ML estimates for known or invented materials

When the (11-24) facet of ZnPtSr6 (P-31c, trigonal) is calculated with ML-RPBE, the adsorption energy of N by RPBE is -0.72 eV. When a V_N center in C9H6N6 (P-1, triclinic) is calculated with ML-DD-RSH-CAM (remark: further charges may be stable), the transition level above valence band (0/-1) is 4.31 eV.